ML-r²SCAN with HSE06 band edges gives carbon at the oxygen position in Cd6SnO8 (Fm-3m) (at the allowed chemical potentials that minimize its formation energy) (remark: further charges may be stable) a formation energy with Fermi level in mid gap of 3.18 eV.